ML estimates for materials that may not exist (not simulated directly)

Crystal, Functional, Remark, Threshold shift [V]
amorphous SiO₂/HfO₂ gate stack with 75% Y–25% Nd oxide dipole layer, ML-r²SCAN, a learned potential made the glass; this method failed a lab check; the HfO2 is largely crystalline, -0.447